HfV<sub>3</sub>Al<sub>2</sub>C<sub>2</sub> [P3m1] / ML-DFT-r2SCAN / lowest plasma frequency ω<sub>p</sub>: 1.7 eV
Ca<sub>2</sub>HfS<sub>4</sub> [C2/m] / ML-r²SCAN+rVV10 and r²SCAN / frequency of the highest polar LO mode: 363 cm^-1